Rough figures, taken from calculations and perturbed at random.

The approximate r2SCAN with HSE06 band edges value of the E$_{c}$ − E$_{F}$ at the interface for a ZrFe$_{2}$ contact on 4H-SiC(000$\bar{1}$) (remark: this method failed its lab check) is 1.71 eV.
Approximate r2SCAN with HSE06 band edges predicts the E$_{F}$ − E$_{v}$ at the interface for crystalline W3VN4 on amorphous HfO2 with 2 O/nm² between them (remark: a learned potential made the glass; doubtful) to be about 3.8 eV.
Q: What is the approximate r2SCAN migration energy (E$_{m}$) for three-dimensional transport for S diffusing interstitially in zincblende AsB (neutral)? A: about 1.1 eV.
The approximate r2SCAN number for the complex binding energy (O$_\text{P}^{1+}$ + Se$_\text{P}^{1+}$ -> (O$_\text{P}$–Se$_\text{P}$)$^{2+}$, isolated defects minus complex) of the O-Se pair (OP–SeP) in zincblende InP is -0.46 eV.
Using approximate r2SCAN+rVV10 with HSE06 band edges, we find that the hole barrier from In$_{2}$Se$_{3}$-oct into ZrNCl for ZrNCl on In2Se3-oct (remark: this method failed a lab check: barrier for holes) is about 0.41 eV.
As for Ga- or In-site B at the In$_{0.25}$Ga$_{0.75}$As-on-GaAs(001) interface (2D concentration of 1.56×10¹⁴ atoms per cm²), the change in band lineup (In$_{0.25}$Ga$_{0.75}$As minus GaAs) with approximate r2SCAN comes out at about 0.00 eV.
The approximate HSE06 result for the complex binding energy (neutral defects, isolated defects minus complex) of Ti on Hf's site next to Y on Hf's site in monoclinic HfO2 (P21/c) is 0.0 eV.
For an amorphous Nb$_{0.7}$La$_{0.3}$O$_{2.2}$/AlGaAs$_{2}$ stack (remark: a learned potential made the glass; this method failed its lab check), the electron injection barrier at the approximate r2SCAN with hybrid band edges level of theory is 0.44 eV.
Here the energy required to form a vacancy for Re migration by the vacancy mechanism in Au (Fm-3m, fcc, on Au's site, paired with a vacancy of Au) is given by approximate r2SCAN as about 0.11 eV.
Within approximate HSE06, the E$_{c}$ − ε(2-/4-) for the Si-Si pair (SiSc–SiSc) in cubic O$_{3}$Sc$_{2}$ (Ia$\bar{3}$, #206) (remark: some electrons of Si_Sc–Si_Sc(-4) may be the host's own) comes to 0.35 eV.
For reference, the approximate r2SCAN+rVV10 with HSE06 band edges E$_{F}$ − E$_{v}$ at the interface for I4/mmm TaNi2(001) on I4/mcm Ba3TiS5(001) (remark: this method failed a lab check: a barrier's change between two metals on one substrate) is 1.79 eV.
Going by approximate HSE06 + SOC, the hole barrier from In$_{0.4375}$Al$_{0.5625}$As$_{0.8125}$P$_{0.1875}$ into InP for In0.4375Al0.5625As0.8125P0.1875/InP on InP(001) should be about 0.24 eV.
Approximate r2SCAN+rVV10 with HSE06 band edges puts the hole barrier from Cu$_{3}$TaS$_{4}$ into Sr$_{3}$P$_{4}$ for the Cu$_{3}$TaS$_{4}$(110)/Sr$_{3}$P$_{4}$(010) heterojunction at -1.28 eV.
In this work, the complex binding energy (neutral defects, isolated defects minus complex) for a beryllium–oxygen divacancy (VBe–VO) in bromellite (BeO) at the approximate HSE06 level is 7.52 eV.
[approximate HSE06] The complex binding energy (Ge$_\text{Si}^{2-}$ + Ge$_\text{Si}^{0}$ -> (Ge$_\text{Si}$–Ge$_\text{Si}$)$^{2-}$, isolated defects minus complex) for the Ge-Ge pair (GeSi–GeSi) in beta-N$_{4}$Si$_{3}$ is about 0.6 eV.
With the approximate HSE06 functional, the ΔE$_{seg}$ (GaN bulk → interface) for Si in place of Al or Ga at the interface of Al0.25Ga0.75N on GaN(0001) (2.85×10¹⁴ per cm²) works out to 0.05 eV.
